ML-r2SCAN gives BaGa$_2$O$_4$ (Ama2) (at T = 300 K) a tunnelling percent of conductivity of 40.4.
ML-r2SCAN predicts that WTaNdNaKO$_8$ (Cm) (at T = 300 K) has a tunnelling percent of conductivity of 18.5.
ML-r2SCAN+rVV10 predicts that CoRb$_2$Te$_2$ (Ibam) (at T = 300 K) has a tunnelling percent of conductivity of 9.5.
ML-r2SCAN gives Nb$_6$Al$_3$In$_2$Sb$_5$Rh$_6$ (R3m) (at T = 300 K) a tunnelling percent of conductivity of 1.6.
ML-r2SCAN+rVV10 predicts that Ca$_5$As$_4$ (Cmce) (at T = 300 K) has a tunnelling percent of conductivity of 14.0.
ML-r2SCAN+U gives Mn$_2$BaF$_6$ (P4$_2$/mnm) (at T = 300 K) a tunnelling percent of conductivity of 26.1.
ML-r2SCAN+rVV10 predicts that Al$_3$Si$_2$As$_3$ (Pmn2$_1$) (at T = 300 K) has a tunnelling percent of conductivity of 0.3.
ML-r2SCAN predicts that Mg2In2S5 (P-3m1) (at 300 K) has a tunnelling percent of conductivity of 3.2.
ML-r2SCAN predicts that Fe$_3$Zr$_2$Sr$_3$SN$_7$ (P$\bar{3}$m1) (at T = 300 K) has a tunnelling percent of conductivity of 6.2.
ML-r2SCAN predicts that PdMgY$_2$O$_6$ (P2$_1$/c) (at T = 300 K) has a tunnelling percent of conductivity of 7.2.
ML-r2SCAN+rVV10 gives InS (P63/mmc) (at 300 K) a tunnelling percent of conductivity of 0.1.
ML-r2SCAN predicts that SnAu$_3$P$_7$ (P2$_1$/m) (at T = 300 K) has a tunnelling percent of conductivity of 8.0.
ML-r2SCAN predicts that Pr2MgPdO6 (No. 164) (at 300 K) has a tunnelling percent of conductivity of 12.6.
ML-r2SCAN gives La$_4$Ge$_4$O$_5$N$_6$ (P2$_1$3) (at T = 300 K) a tunnelling percent of conductivity of 34.8.
ML-r2SCAN predicts that Ce3ZnAlS7 (P63) (at 300 K) has a tunnelling percent of conductivity of 13.8.
ML-r2SCAN predicts that double perovskite OsPr$_2$LiO$_6$ (at T = 300 K) has a tunnelling percent of conductivity of 9.8.